These calculated values have been blurred a little, so none is exact

* HfZrO4 (space group Pc), nearest-neighbor pair of an extra, interstitial hydrogen atom and gallium substituting for hafnium, an ordered alloy: approximate HSE06 +1/0 thermodynamic level (from VBM) 0.34 eV
* wurtzite GaN (space group P63mc), substitutional Ca on the Ga site paired with the C-on-Ga substitution at nearest-neighbour distance: approximate HSE06 +1/0 ionization level above the VBM 1.33 eV
* monoclinic ZrO2, Al on Zr's site next to Sr on Zr's site: approximate HSE06 (remark: the host may rearrange around Al_Zr–Sr_Zr(-1)) thermodynamic charge transition level (-1/-3) from the valence band 2.17 eV
* low quartz (SiO2), complex of substitutional F on the O sublattice and N in place of one O atom: approximate HSE06 (remark: F_O–N_O(+1) has rearranged away from the named sites; F_O–N_O(0) has rearranged away from the named sites) position of the +1/0 level above the VBM 1.34 eV